Within ML-DFT-r2SCAN, Au4Ge3P5 (space group Pc) is found to have a plasma frequency of 2.56 eV.
amorphous Bi0.41Ba0.36Pb0.23O1.205 was studied in ML-r2SCAN+rVV10 (remark: a learned potential made the glass), where its ΔE_f equals -1.82 eV atom⁻¹.
Within ML-r2SCAN+rVV10, tetragonal Ba8Sb4OF2 (space group No. 139) is found to have a formation enthalpy of -2.13 eV atom⁻¹.
Within ML-HSE06 with spin-orbit coupling where it matters, over all directions, orthorhombic LaPS (space group No. 62) is found to have an effective mass of electrons of 0.37 m0.
Within ML-DFT-r2SCAN, Ca2ZrTiCu4O8 (space group P-1) is found to have a m_h* of 6.0 m0.
trigonal Li4AgBr5 (space group No. 156) was studied in ML-r2SCAN+rVV10, where its formation enthalpy equals -1.44 eV atom⁻¹.
The O_{F} defect in orthorhombic calcium fluoride (space group No. 62) was studied in ML-r2SCAN with HSE06 band edges (remark: further charges may be stable), where its (-/0) acceptor level above the valence band equals 4.31 eV.
Within an ML model of a learned potential, amorphous Ge0.21Te0.79 is found to have a density (d) of 5.38 g/cc.
Within ML-PBEsol + SOC, YIrP (space group P213) is found to have a room-temperature resistivity of 138 micro-ohm cm.
Within ML-DFT-r2SCAN, CsTcF8 (space group P4/nmm) is found to have a formation enthalpy of -2.25 eV atom⁻¹.
Within ML-r2SCAN+rVV10 with HSE06 band edges, the single-layer α-In2Se3 (octahedral indium down)/lead(111) interface (remark: this method failed a lab check) is found to have an E_c − E_F at the interface of -0.53 eV.
Within ML-DFT-r2SCAN, tetragonal Th5PtZn4 (space group No. 123) is found to have a plasma frequency of 3.70 eV.